Surrogate-model predictions

surrogate HSE06 predicts that mobile interstitial As with charge +3 in SiO2 (α-quartz) has a migration enthalpy of 0.61 eV.

surrogate r2SCAN gives migration of interstitial phosphorus in YOF in R-3m (rhombohedral, charge +1) a migration barrier of 1.24 eV.

ML-predicted r2SCAN predicts that the F_Se–V_Se complex carrying total charge +3 in ZnSe (zinc-blende) has a migration barrier of 1.5 eV.

surrogate HSE06 gives interstitial Mn atoms in charge state +1 in HfZrO4 in Pc (ordered ferroelectric) a diffusion barrier of 1.71 eV.

ML-estimated r2SCAN predicts that the -1 state of the Sb_In-V_In pair in bixbyite In2O3 has a migration enthalpy of 2.82 eV.

surrogate r2SCAN predicts that Br_S–V_S pair in charge state +1 in zinc-blende ZnS has a migration barrier of 2.55 eV.

estimated r2SCAN predicts that vacancy-mediated Au_Nb (V_Nb partner) in Nb (bcc) has a hopping barrier for long-range diffusion of 1.25 eV.

ML-r2SCAN predicts that the interstitial Bi atom in charge state +5 in HfSiO4 in I41/amd (zircon-type) has an activation energy for migration of 1.98 eV.

ML-predicted r2SCAN predicts that Ge_Si bound to a nearest-neighbour Si vacancy in NiSi (orthorhombic) has a kinetic barrier to long-range diffusion of 1.6 eV.

estimated r2SCAN gives the +2 state of the Zr interstitial in C in Fd-3m (diamond-cubic) a migration enthalpy of 2.65 eV.

estimated HSE predicts that vacancy-mediated vanadium diffusion on the Si sublattice in 4H-silicon carbide in P6$_{3}$mc, hexagonal (charge state -2) has a migration barrier of 3.69 eV.

ML-predicted r2SCAN predicts that Re_Si + V_Si complex carrying total charge +2 in Si (diamond-cubic) has a migration barrier of 1.94 eV.

ML-predicted r2SCAN gives the P interstitial with charge -1 in bulk 2H-MoS2 a rate-limiting migration barrier of 1.06 eV.

surrogate HSE06 gives the Ge_Mg-V_Mg pair in the 0 charge state in MgO (rock-salt) a migration barrier of 2.66 eV.

ML-estimated r2SCAN gives the Na_C–V_C complex in TiC in Fm-3m (rock-salt) an activation energy for migration of 4.74 eV.

ML-estimated HSE06 predicts that migration of interstitial molybdenum in GaSb in F-43m (zinc-blende, charge +1) has a migration barrier of 0.98 eV.